These calculated values have been blurred a little, so none is exact

formula & system & method & remark & result \\
\hline
4H-SiC & magnesium on the silicon site next to titanium on the silicon site (MgSi–TiSi) & approximate HSE06 & - & E(+/0) - E$_{VBM}$ -0.28 eV \\
Si & substitutional tin atom next to fluorine in an interstitial position ($\mathrm{Sn_{Si}}$–$\mathrm{F_{i}}$) & approximate HSE06 & - & pairing energy (E$_{F}$ = E$_{v}$ + E$_{g}$/2, energy cost of separating the pair) -0.24 eV \\
α-Al$_{2}$O$_{3}$ & germanium on the aluminum site next to an oxygen interstitial ($\mathrm{Ge_{Al}}$–$\mathrm{O_{i}}$) & approximate HSE06 & some electrons of Ge_Al(-3) may be the host's own & pairing energy (n-type limit, E$_{F}$ = E$_{c}$, energy cost of separating the pair) -0.64 eV \\
monoclinic HfO$_{2}$ & barium on the hafnium site next to titanium on the hafnium site (BaHf–TiHf) & approximate HSE06 & - & E$_{CBM}$ - E(2-/3-) 1.34 eV \\